The (210) surface of MgRh3P (Pm-3m) was studied in ML-r2SCAN+rVV10, where its work function equals 4.5 eV.

Within ML-HSE06, S14H14O3 (P-1) is found to have an estimated band gap of 3.7 eV.